A fitted model's guesses for known or invented materials (not simulated directly):

ML-r2SCAN predicts that Ba₂VPRu₂O₁₂ (space group #6) has a compression modulus of 83 GPa.

ML-r²SCAN+rVV10 gives NaBiSnCd (space group #160) a compression modulus of 32 GPa.